A fitted model's guesses for materials that may not exist (not calculations):

compound  symmetry  case  method  remark  result
LaCuSe2  R-3m  -  ML-r2SCAN+U  -  ΔH_f -1.44 eV per atom
strontium scandium oxide SrSc2O4  Cmcm  -  ML-hybrid DFT (HSE06)  -  estimated energy gap 4.44 eV
intermetallic Ta4CrFe3  P4/mmm  -  ML-DFT (r2SCAN)  -  shear modulus 89 GPa
Ca3Y4Mg6ScPd2  P4  -  ML-DFT (r2SCAN)  -  plasma energy 2.71 eV
P3Bi4  C2  -  ML-r2SCAN+rVV10  -  ΔH_f 0.05 eV per atom
NiTi4(PO4)6  R-3  -  ML-r2SCAN+U  -  shear modulus 64 GPa
LaAlO3/La0.5Bi0.5ScO3 on SrTiO3(001)  -  -  an ML model of a dielectric-dependent hybrid with spin–orbit coupling  this method failed a lab check  E_c(La0.5Bi0.5ScO3) - E_c(LaAlO3) -0.81 eV
hexagonal InN(10-10)/anti-Ruddlesden-Popper Ca4P2O(110) stack  -  -  ML-r2SCAN+rVV10 with HSE06 band edges  -  E_v(InN) - E_v(Ca4P2O) -0.90 eV
(110) LiGa2AsSe2 surface  Pca21  -  ML-r2SCAN+rVV10  -  ionization potential 5.72 eV
Rb2PbP2O7  P-3  -  ML-DFT (r2SCAN)  -  shear modulus 19.1 GPa
cubic NaBr(110) with a monoclinic NbAs2(001) overlayer  -  -  ML-r2SCAN+rVV10  this method failed a lab check  separation work 0.62 J/m^2
amorphous Al0.9Si0.1O1.55 on a GaAs substrate  -  -  ML-r2SCAN with hybrid band edges  a learned potential made the glass; this method failed a lab check  conduction-band offset ΔE_c (Al0.9Si0.1O1.55 relative to GaAs) 2.42 eV
copper strontium oxide Cu2Sr3O5  P42/m  -  ML-r2SCAN+U  -  compression modulus 113 GPa
non-crystalline (SnO2)0.634(Ta2O5)0.22(SiO2)0.146  -  -  ML-r2SCAN+rVV10  a learned potential made the glass  formation energy per atom (E_form) -2.35 eV per atom
(201) FrRb2Ti2Po2H4 surface  C2  from the bulk band edges  ML-hybrid DFT (HSE06)  -  ionization potential 3.14 eV
KRbPrNbO5  P4/nmm  at 300 K  ML-DFT (r2SCAN)  -  isotopically pure κ_ph 2.02 W/(m K)
CsCl-type SmRh(100)/hexagonal ZnS(10-10) [4H polytype] interface  -  -  ML-r2SCAN+rVV10 with HSE06 band edges  this method failed a lab check; 4f levels left out  Φ_Bn 1.21 eV
yttrium nickel cobalt oxide Y2NiCoO6  P21/c  -  ML-r2SCAN+U  -  compression modulus 193 GPa
intermetallic MgZn2In  Fm-3m  interchange of one In atom and one Mg atom, charge: 0  ML-DFT (r2SCAN)  -  energy required to interchange two atoms on nearby lattice sites 0.26 eV
SnPb electrode on amorphous HfO2, interfacial oxygen 4.5 nm⁻²  -  -  ML-DFT (r2SCAN)  a learned potential made the glass; this method failed a lab check  effective metal work function 4.71 eV
Na(110)/δ-MoN-type MoN(10−11) interface  -  -  ML-r2SCAN+rVV10  this method failed a lab check  ideal work of separation (W_sep) 1.36 J/m^2
KPtF6  R-3  (10-10) surface  ML-DFT (r2SCAN)  -  γ_surf 0.14 J/m^2
strontium manganese oxide SrMn3O4  Pnma  -  ML-r2SCAN+U  -  compression modulus 101 GPa
Pt3Si on an AlGaSb2(001) substrate  -  -  ML-DFT (r2SCAN)  -  interface energy per unit area -0.31 J/m^2
Cr7Fe2Ge2N6  F-43m  -  ML-DFT (r2SCAN)  -  shear modulus 101 GPa
amorphous N2O3 on a 1L-MoTe2 substrate  -  -  ML-r2SCAN with hybrid band edges  a learned potential made the glass; this method failed a lab check  conduction-band offset ΔE_c (N2O3 relative to MoTe2) 1.14 eV
SrZr0.5Hf0.5O3/SrSnO3 heterojunction (substrate: LSAT(001))  -  -  an ML model of a dielectric-dependent hybrid with spin–orbit coupling  this method failed a lab check  E_v(SrZr0.5Hf0.5O3) - E_v(SrSnO3) 0.37 eV
copper nickel tungsten sulfide Cu2NiWS6  P63/mmc  -  ML-r2SCAN+rVV10  -  shear modulus 22.4 GPa
C12H18O4  Cc  neutral hydrogen vacancy defect (VH), H-rich  ML-DFT (r2SCAN)  -  formation energy E_f 1.64 eV
Ga2TeS2  Cc  copper-for-gallium substitution (CuGa)  ML-r2SCAN+rVV10 with HSE06 band edges  further charges may be stable  acceptor ionization energy (0/-) 0.73 eV
LaAl0.25In0.75O3/K0.5Na0.5NbO3 heterojunction (substrate: SrTiO3(001))  -  -  an ML model of a dielectric-dependent hybrid with spin–orbit coupling  this method failed a lab check  E_c(K0.5Na0.5NbO3) - E_c(LaAl0.25In0.75O3) -2.61 eV
InGaP (31.25% In)/Al0.625Ga0.375As0.75Sb0.25 heterojunction (substrate: InP(001))  -  -  ML-HSE06 with spin–orbit coupling  this method failed a lab check  E_v(In0.3125Ga0.6875P) - E_v(Al0.625Ga0.375As0.75Sb0.25) -0.16 eV